Estimated by a model fitted to DFT

crystal; symmetry; case; method; remark; result
orthorhombic yttrium fluoride; Pnma; migration of the W interstitial, net charge +4; ML-estimated hybrid DFT (HSE06); -; migration barrier 2.11 eV
corundum (alumina); -; nearest-neighbor Beᵢ–Mnᵢ pair; surrogate hybrid DFT (HSE06); -; E_b (positive = bound) for (Beᵢ-Mnᵢ)•••••• from Beᵢ•• + Mnᵢ•••• -2.15 eV
AlAs (aluminum arsenide); -; migration of the Au interstitial, singly positive; surrogate hybrid DFT (HSE06); -; migration barrier 0.48 eV
Si (silicon); -; nearest-neighbor In_Si–Nᵢ pair; estimated hybrid DFT (HSE06); shallow levels aren't counted; acceptor ionization energy (0/-1) 1.12 eV
alpha-quartz silica; P3₂21; nearest-neighbor Crᵢ–Oᵢ pair; estimated hybrid DFT (HSE06); shallow levels aren't counted; (-1/-2) charge transition level above the VBM 7.42 eV
monoclinic HfO2; P21/c; Ba on Hf's site next to Sr on Hf's site; ML-predicted hybrid DFT (HSE06); -; E_b (positive = bound) for neutral pair from neutral constituents 1.71 eV
HfZrO₄ (HZO); Pc; nearest-neighbor In_Hf–V_Hf pair, an ordered alloy; ML-predicted hybrid DFT (HSE06); -; E_b (positive = bound) for neutral pair from neutral constituents 0.82 eV
wurtzite AlN; P63mc; Fe on Al's site next to interstitial C; ML-hybrid DFT (HSE06); -; E_b (positive = bound) for p-type limit, E_F = E_v -0.31 eV
cubic yttrium oxide; Ia3̄; nearest-neighbor Coᵢ–Hᵢ pair; ML-estimated hybrid DFT (HSE06); shallow levels aren't counted; (-1/-2) charge transition level above the VBM 5.49 eV
diamond-cubic Ge; Fd-3m; As on Ge's site next to interstitial K; surrogate hybrid DFT (HSE06); -; E_b (positive = bound) for (As_Ge-Kᵢ)× from As_Ge• + Kᵢ• + 2 e⁻ 0.11 eV
monoclinic zirconia; P2₁/c; nearest-neighbor N_O–V_Zr pair; estimated hybrid DFT (HSE06); shallow levels aren't counted; (+4/+3) charge transition level above the VBM 0.42 eV
bixbyite In2O3; Ia-3; B on In's site next to Ta on In's site; estimated hybrid DFT (HSE06); -; E_b (positive = bound) for (B_In-Ta_In)•• from B_In× + Ta_In•• 0.39 eV